Estimates, from a fitted model

For each compound: ML-estimated linear thermal expansion coefficient [10⁻⁶ K⁻¹]; ML-estimated highest phonon frequency [cm⁻¹]
NbZrMgC is 7.5 592
LaHfF7 is 11.1 605
HfRe2GePd is 7.7 268
TbNb13 is 7.9 235
SiPd6 is 12.1 306
Ga7Fe3AgSe14 is 9.3 285
NaP3O8 is 19.9 1324
YPd is 15.1 128
Er6Zn3Sb2Pt6O29 is 7.9 737
Cs2Se is 34.9 102
Zn0.02Co0.98S2 is 12.7 419
NdH6C4O6F is 21.4 3274
Ca2CuN2 is 15.4 858
TiIn2O5 is 9.5 783
SnCl4 is 28.6 402
CsKO is 28.6 285
Ga5Sb3Te3 is 8.7 239
Ba3Li6Nb2Te11 is 21.6 337
La2Te2O is 13.3 367
Ir2InC is 8.1 617
Ho2FeCoO6 is 9.4 670
CrSbSO6 is 10.5 1170
TlH2C3N is 25.2 3047
LaAu0.936As0.1Sb1.9 is 15.5 151